{"compound": "GeVP3O12", "space_group": "P-42m", "method": "ML-HSE", "predicted least direct gap [eV]": 2.84}
{"compound": "Cr2ScSrO8", "space_group": "I-4m2", "method": "ML-HSE", "predicted least direct gap [eV]": 1.38}